Task: estimate the ML-HSE06 result for LuOF [Pbcm].
Answer: predicted bandgap energy 6.7 eV

Task: estimate the ML-HSE06 result for Gd2SnAt2 [P-3m1].
Answer: predicted bandgap energy 0.3 eV

Task: estimate the ML-HSE06+D3 result for orthorhombic GaIO [Pnnm].
Answer: predicted bandgap energy 2.7 eV

Task: estimate the ML-GW (G0W0@r2SCAN) result for orthorhombic As4InLaMg3 [Pnma].
Answer: predicted bandgap energy 1.5 eV

Task: estimate the ML-HSE06 result for Ca2Zn3Sb3 [P63/mcm].
Answer: predicted bandgap energy 0.0 eV

Q: What does ML-HSE06 give for monoclinic LiNa3O6Ti2 [C2/m]?
A: The predicted bandgap energy is 4.9 eV.

Q: What does ML-HSE06 give for Sr6Y2In4O15 [P2/c]?
A: The predicted bandgap energy is 3.4 eV.

Task: estimate the ML-HSE06 result for monoclinic KN3O4·2H2O [C2/c].
Answer: predicted bandgap energy 4.6 eV

Q: What does ML-HSE06 give for monoclinic CoO7P2Zn [P2_1/c]?
A: The predicted bandgap energy is 5.0 eV.

Q: What does ML-HSE06 give for monoclinic BaNb4O8Sr2Te [P2_1/m]?
A: The predicted bandgap energy is 1.7 eV.

Task: estimate the ML-HSE06 result for orthorhombic IrRbSi3U [Cmcm].
Answer: predicted bandgap energy 0.0 eV

Task: estimate the ML-HSE06 result for monoclinic C2H4F2O6Pb2Se2 [C2/c].
Answer: predicted bandgap energy 5.1 eV

Task: estimate the ML-HSE06 result for orthorhombic B6OsReRu [Pmn2_1].
Answer: predicted bandgap energy 0.0 eV

Q: What does ML-HSE06 give for triclinic O20SrW11 [P-1]?
A: The predicted bandgap energy is 1.2 eV.

Task: estimate the ML-HSE06 result for monoclinic Se5Sr2Y2 [P2_1/m].
Answer: predicted bandgap energy 2.2 eV

Q: What does ML-HSE06 give for Rb3In2Bi3 [Cmcm]?
A: The predicted bandgap energy is 0.1 eV.

Task: estimate the ML-HSE06 result for AlOAt [P4/nmm].
Answer: predicted bandgap energy 2.3 eV

Task: estimate the ML-HSE06 result for orthorhombic AsS10Ta2 [P2_12_12].
Answer: predicted bandgap energy 1.9 eV

Q: What does ML-HSE06 give for tetragonal Fe2PtSi [P4mm]?
A: The predicted bandgap energy is 0.0 eV.

Q: What does ML-HSE06 give for triclinic MnNiO12Sb2V2 [P-1]?
A: The predicted bandgap energy is 2.3 eV.

Q: What does ML-G0W0 with spin-orbit coupling give for Fe7PtCl16 [P2221]?
A: The predicted bandgap energy is 2.5 eV.

Q: What does an ML model of an optimally tuned hybrid with spin-orbit coupling give for monoclinic CaCdHg2Se4 [Cc]?
A: The predicted bandgap energy is 1.6 eV.

Task: estimate the ML-HSE06 result for Ag2InGaTe2S2 [Pc].
Answer: predicted bandgap energy 1.5 eV

Q: What does ML-HSE06 give for monoclinic CCaPb3PdSb [Cc]?
A: The predicted bandgap energy is 0.0 eV.